Estimated by a model fitted to DFT

Q: What does ML-estimated DFT-HSE06 give for a complex of a vanadium substitutional on C and a C vacancy in 4H-silicon carbide (space group No. 186) (remark: shallow levels aren't counted)?
A: The E<sub>c</sub> − ε(+3/+2) is 2.5 eV.

Q: What does surrogate DFT-HSE06 give for a complex of a Br substitutional on O and an O vacancy in corundum (alumina) (remark: shallow levels aren't counted)?
A: The E<sub>c</sub> − ε(-2/-3) is 0.09 eV.

Task: estimate the ML-predicted DFT-HSE06 result for a complex of an O vacancy and vanadium in an interstitial position in monoclinic hafnium oxide (space group No. 14) (remark: shallow levels aren't counted).
Answer: E<sub>c</sub> − ε(+1/0) 1.58 eV